Estimates, from a fitted model

PdCl, ML-estimated static relative permittivity: 8.3 (RT)
La2Nb2O7F2, ML-estimated static relative permittivity: 31.5 (RT)